Surrogate-model predictions

| Crystal | Space group | System | Functional | Migration barrier [eV] |
|---|---|---|---|---|
| zircon-type ZrSiO4 | - | arsenic interstitial migration, 1- charge state | surrogate DFT (r2SCAN) | 0.65 |
| hcp Co | - | chromium–vacancy pair moving on the cobalt sublattice | ML-DFT (r2SCAN) | 0.76 |
| 4H-SiC | - | hafnium interstitial migration, 1+ charge state | surrogate DFT (r2SCAN) | 2.16 |
| YOF | R-3m | W migration by the interstitial mechanism, rhombohedral, charge +2 | ML-estimated hybrid DFT (HSE06) | 1.71 |
| zincblende ZnSe | - | rhenium interstitial migration, 1+ charge state | ML-hybrid DFT (HSE06) | 1.12 |
| zincblende GaP | - | sulfur interstitial migration, 2+ charge state | ML-DFT (r2SCAN) | 1.43 |
| monoclinic ZrO2 | - | manganese interstitial migration, 1+ charge state | surrogate hybrid DFT (HSE06) | 2.85 |
| zincblende InP | - | platinum interstitial migration, neutral charge state | estimated DFT (r2SCAN) | 0.75 |
| α-quartz GeO2 | - | vanadium interstitial migration, 3+ charge state | ML-predicted hybrid DFT (HSE06) | 1.11 |
| diamond-cubic Si | - | silver–vacancy pair moving on the silicon sublattice, neutral charge state | ML-estimated hybrid DFT (HSE06) | 1.53 |
| Y3Al5O12 | Ia-3d | Ga migration by the interstitial mechanism, garnet, charge +3 | ML-predicted hybrid DFT (HSE06) | 0.87 |
| anatase TiO2 | - | iron interstitial migration, 2+ charge state | surrogate DFT (r2SCAN) | 0.79 |
| rhombohedral LaAlO3 | - | nitrogen interstitial migration, 3- charge state | surrogate DFT (r2SCAN) | 1.63 |
| SiO2 | P3221 | F migration by the interstitial mechanism, α-quartz, charge +1 | estimated DFT (r2SCAN) | 1.08 |
| zincblende GaSb | - | carbon interstitial migration, 2+ charge state | ML-estimated DFT (r2SCAN) | 0.74 |
| bixbyite In2O3 | - | tungsten interstitial migration, 4+ charge state | surrogate DFT (r2SCAN) | 1.74 |
| SnO | P4/nmm | Nb migration by the interstitial mechanism, tetragonal, charge +3 | ML-estimated DFT (r2SCAN) | 1.15 |
| AlAs | F-43m | Ta migration by the interstitial mechanism, zinc-blende, charge +1 | ML-predicted DFT (r2SCAN) | 1.7 |
| monoclinic HfO2 | - | nitrogen interstitial migration, 1- charge state | ML-hybrid DFT (HSE06) | 2.09 |
| GaN | P63mc | Ag migration by the interstitial mechanism, wurtzite, charge +1 | surrogate DFT (r2SCAN) | 0.8 |
| β-Ga2O3 | - | helium interstitial migration, neutral charge state | ML-predicted DFT (r2SCAN) | 0.38 |
| InGaAs2 | P-4m2 | Ru migration by the interstitial mechanism, ordered zinc-blende, charge +1 | surrogate DFT (r2SCAN) | 0.58 |
| fcc Ag | - | arsenic–vacancy pair moving on the silver sublattice | ML-estimated DFT (r2SCAN) | 0.53 |
| wurtzite AlN | - | oxygen interstitial migration, 2+ charge state | estimated DFT (r2SCAN) | 2.18 |
| fluorite-type CaF2 | - | lanthanum interstitial migration, 3+ charge state | ML-DFT (r2SCAN) | 2.24 |
| fcc Cu | - | strontium–vacancy pair moving on the copper sublattice | ML-DFT (r2SCAN) | 1.2 |
| corundum Al2O3 | - | palladium interstitial migration, 3+ charge state | estimated DFT (r2SCAN) | 3.33 |
| ordered crystalline InGaZnO4 | - | hydrogen interstitial migration, 1- charge state | surrogate DFT (r2SCAN) | 0.89 |
| zincblende CdTe | - | antimony interstitial migration, 1+ charge state | surrogate DFT (r2SCAN) | 0.62 |
| bixbyite Sc2O3 | - | calcium interstitial migration, 2+ charge state | surrogate hybrid DFT (HSE06) | 1.8 |
| ordered ferroelectric Hf0.5Zr0.5O2 | - | gold interstitial migration, 1+ charge state | ML-estimated DFT (r2SCAN) | 1.25 |
| β-Si3N4 | - | bismuth interstitial migration, 3+ charge state | surrogate DFT (r2SCAN) | 0.35 |